Neural-network predictions (not simulated directly):

[an ML model of the study of adsorption in HSE06+D4 (starting from r2SCAN's structures)] Sc4CoSn2Pd4(001) surface (space group Immm): HSE06+D4 adsorption energy of hydrogen = -0.59 eV
[ML-r2SCAN+rVV10] Cs3BS3(10-2) surface (space group P21/c): E_vac − E_VBM = 3.36 eV
[an ML model of a learned potential] melt-quenched amorphous SiTe3: ρ_mass = 4.58 g/cm3
[ML-r2SCAN with HSE06 band edges] La3InO6 (space group Cmc21), substitutional Sn impurity at the In site, under the most favorable growth conditions for the defect (remark: further charges may be stable): energy of defect formation with the Fermi level at the gap centre = -0.39 eV
[an ML model of the study of adsorption in HSE06+D4 (starting from r2SCAN's structures)] Ba3Pt4Bi4 (space group Immm), (010) surface: HSE06+D4 adsorption energy of hydrogen = -0.45 eV
[ML-r2SCAN] Ba18Li6V3Cu2O21 (space group I41md): modulus of elasticity in shear = 30.8 GPa
[ML-r2SCAN] MgEr5Mn4 (space group P4/mmm): Drude plasma frequency = 2.77 eV
[ML-r2SCAN] Co6Si2B (space group Fm-3m): modulus of elasticity in shear = 103 GPa
[ML-r2SCAN+rVV10] K24Ge8Se21O3 (space group P2/m): average electron effective mass = 1.44 m_e
[ML-r2SCAN with HSE06 band edges] FeB4 on top of GaAs(001) (remark: this method failed a lab check): n-SBH = 0.61 eV
[ML-r2SCAN] Er3PdSn3(010) surface (space group C2/m): surface energy σ = 1.19 J/m²
[ML-r2SCAN] CaMgAu4 (space group C2/m): estimated band gap Eg = 0.00 eV
[ML-HSE06] W2SeS3 (space group Pm), Cl on Se's site (remark: further charges may be stable): trap level Et − Ev (1+/0) = 1.21 eV
[ML-r2SCAN] Lu3Ni on amorphous Al2O3 (remark: a learned potential made the glass; this method failed a lab check): Φm,eff = 3.38 eV
[ML-r2SCAN] TaNb2AlAgGeO11 (space group C2/c), neutral Ag vacancy, Ag-rich: defect formation energy = -0.48 eV
[ML-DD-r2SCANH with spin-orbit coupling] ZrYAs (space group F-43m): estimated band gap Eg = 0.50 eV
[ML-HSE06] iron germanium sulfide (space group R-3), substitutional Sb impurity at the Ge site (remark: further charges may be stable): trap level Et − Ev (1+/0) = 0.86 eV
[ML-r2SCAN] PrAg2Sn2 (space group I4/mmm): intrinsic resistivity at 300 K = 19.2 μΩ cm
[an ML model of the study of a defect (r2SCAN, against HSE06's band edges)] Mg2In3CrS8 (space group R-3m), interstitial F (remark: further charges may be stable): defect formation energy (DFE) with EF at the center of the band gap, under defect-favoring growth conditions = 1.56 eV
[ML-r2SCAN+U] Sn2FeTaO6 (space group R3) (remark: without LO-TO splitting): maximum zone-center phonon frequency (no LO-TO splitting) = 775 1/cm
[ML-r2SCAN] BaSrCeThSe6 (space group P-1): directionally averaged lattice thermal conductivity κl at 300 K for a monoisotopic composition (Peierls–Boltzmann equation, r2SCAN) = 0.99 W m⁻¹ K⁻¹
[ML-r2SCAN on a learned potential's paths] MgAl2 (space group I41/amd), Al vacancy migration, path: the easiest: diffusion barrier = 0.58 eV
[ML-r2SCAN] CuPt on an a-Al2O3 substrate (remark: a learned potential made the glass; this method failed a lab check): Φm,eff = 4.93 eV
[ML-r2SCAN+rVV10] LaAlO3(10−10) (rhombohedral perovskite type)/Fe(110) interface (remark: this method failed a lab check): interfacial work of separation = 1.45 J/m²
[ML-r2SCAN] Zr6TaNb7Co5 (space group R3m): K0 = 150 GPa
[ML-HSE06+SOC] junction between Ge0.15625Si0.84375 and Ge0.40625Si0.59375, strained to Si0.84375Ge0.15625 (001) (remark: this method failed a lab check): CBO (Si0.59375Ge0.40625 − Si0.84375Ge0.15625) = 0.13 eV
[ML-r2SCAN+rVV10] HfSb4Se8 (space group F-43m): K0 = 32.7 GPa
[ML-r2SCAN on a learned potential's paths] MnFe4Si3 (space group P4/mmm), migration of the Si interstitial, path: the easiest: diffusion barrier = 1.10 eV
[ML-r2SCAN+rVV10] LiHf4Se8 (space group R-3m): ΔHf = -1.53 eV atom⁻¹
[ML-r2SCAN] amorphous Ga44Ni35Hf21 oxide (remark: a learned potential made the glass): static dielectric constant = 13.7
[ML-r2SCAN+rVV10] P2/c GdTaO4(010) on Imma BaPbO3(001) (remark: this method failed a lab check): interfacial work of separation = 1.44 J/m²
[ML-r2SCAN+rVV10] melt-quenched amorphous SiYON (29.6 at.% Si, 12.1 at.% Y, 19.8 at.% O and 38.4 at.% N) (remark: a learned potential made the glass): E-modulus = 156 GPa